Surrogate-model predictions

* Pm-3m ScPd3(111) on Fd-3m MgAl2O4(111): estimated r2SCAN+rVV10 (remark: this method failed a lab check: work of separation) work of separation per unit area 2.84 J/m^2
* C54-type TiSi2(111) covered by Ni(111): estimated r2SCAN+rVV10 (remark: this method has passed no lab check, and failed one on pairs that react) interface separation energy 3.89 J/m^2